## Mg2SnO4 in I4/mmm
ML-r²SCAN results
estimated band gap: 2.46 eV

## PrY2Te3 in P-3m1
ML-r2SCAN+rVV10 results
remark: 4f levels left out
estimated band gap: 0.00 eV

## Ca3Y in Pm-3m, V_Ca migration, path: the easiest
ML-r2SCAN on a learned potential's paths results
migration barrier: 0.33 eV

## melt-quenched amorphous titanium germanium yttrium oxynitride (Ti0.54Ge0.26Y0.2O1.527N0.249)
ML-r²SCAN results
remark: a learned potential made the glass
static dielectric constant: 20.7

## Hg2Ti3O8 in C2/m
ML-QSGW results
estimated band gap: 4.42 eV

## Nb3Si2(100) [P4/mbm] on a lanthanum copper oxysulfide (101) [P4/nmm] substrate
ML-r2SCAN+rVV10 with HSE06 band edges results
remark: this method failed a lab check
electron barrier: 1.16 eV

## ordered Mg0.25Zn0.75S in R3c
ML-r²SCAN results
estimated band gap: 2.91 eV

## bilayer Ta3SI7
ML-r2SCAN+rVV10 results
remark: this method failed a lab check
work of separation: 0.262 J/m²

## film of SrP(10-10) [P-62m] on germanium nitride (10-10) [P31c]
ML-r2SCAN+rVV10 with HSE06 band edges results
valence offset (film less substrate): 1.80 eV

## SrSc2B2Pt3O12 in Cc
ML-HSE06 results
electronic permittivity: 5.89

## CuMoCN in P4mm
ML-r²SCAN results
shear modulus: 96 GPa

## MgPdAuZn in Pmmm
ML-r²SCAN results
plasma frequency: 7.92 eV

## tetragonal In2S3, Cr replacing S (Cr_S)
ML-r2SCAN with HSE06 band edges results
remark: further charges may be stable
transition level above valence band (0/-1): 1.63 eV

## (111)-oriented Mg2In3 surface in P4/m
ML-GGA-PBEsol results
surface energy: 0.56 J/m2

## ordered CuSe0.25S0.75 in Pmn21, neutral S vacancy (V_S), S-rich
ML-r²SCAN results
formation energy: 0.99 eV

## ordered Sc0.5Ga1.5Nb3N6 in P4mm
ML-r2SCAN+rVV10 results
plasma frequency: 3.79 eV